| crystal | space group | functional | elastic anisotropy index Aᵁ |
|---|---|---|---|
| Ce7Ni2O16 | P21 | ML-r²SCAN+U | 0.224 |
| LaZrCu2Ge2 | P-3m1 | ML-DFT-r2SCAN | 0.32 |
| TiAuSn11 | Pc | ML-DFT-r2SCAN | 0.95 |
| Mn8Mo2Pd5Pt5 | C2/m | ML-DFT-r2SCAN | 0.79 |
| La4PtPC2 | P2/m | ML-r²SCAN+rVV10 | 0.61 |
| BaAuZn | R-3m | ML-DFT-r2SCAN | 1.34 |
| LaPt4In2Ta | R-3m | ML-DFT-r2SCAN | 1.20 |
| Pb(AsF6)F | P-1 | ML-DFT-r2SCAN | 1.28 |
| Ca2LaPd9 | R-3m | ML-DFT-r2SCAN | 0.42 |
| Ag5B | P21/c | ML-DFT-r2SCAN | 0.85 |
| Ba10Fe4RuPt4W | R3m | ML-DFT-r2SCAN | 2.26 |
| Pd2Pt3ZnZr4 | P-4m2 | ML-DFT-r2SCAN | 2.70 |
| Pt14Te25 | Cm | ML-DFT-r2SCAN | 1.18 |
| CsAcCdSe3 | Cmcm | ML-r²SCAN+rVV10 | 1.35 |
| C2H6Cs3O8P | P-1 | ML-r²SCAN+rVV10 | 1.21 |
| InIr4Te8 | F-43m | ML-r²SCAN+rVV10 | 0.31 |
| PdHf2Ni3 | P4/mmm | ML-DFT-r2SCAN | 1.58 |
| MnPt8 | I4/mmm | ML-DFT-r2SCAN | 0.31 |
| Ca4PdGa3 | Pmm2 | ML-DFT-r2SCAN | 1.07 |
| Mg4TaTi3N8 | R-3m | ML-DFT-r2SCAN | 0.114 |
| Ba2SiSe2S2 | P2_1/m | ML-r²SCAN+rVV10 | 0.87 |
| BaSr2PbTe4 | Pmm2 | ML-r²SCAN+rVV10 | 1.30 |
| HoTmGe8Bi6As6 | P-3m1 | ML-DFT-r2SCAN | 0.96 |
| Y3Cu4Zn2 | C2/m | ML-DFT-r2SCAN | 0.72 |
| Mg2Ge5N8 | Cc | ML-DFT-r2SCAN | 0.32 |
| NdPdCuAg | R3m | ML-DFT-r2SCAN | 0.35 |
| KCr3Sb5 | P6/mmm | ML-r²SCAN+rVV10 | 2.35 |
| SrAs2C | C2/m | ML-DFT-r2SCAN | 3.1 |
| SrCa4Al5Au | P-6m2 | ML-DFT-r2SCAN | 0.148 |
| LaAlTeO6 | P312 | ML-r²SCAN+U | 0.70 |
| Ba6ScTi2Zn9 | P1 | ML-DFT-r2SCAN | 0.98 |
| HfZrGe2Bi2 | P4mm | ML-DFT-r2SCAN | 0.268 |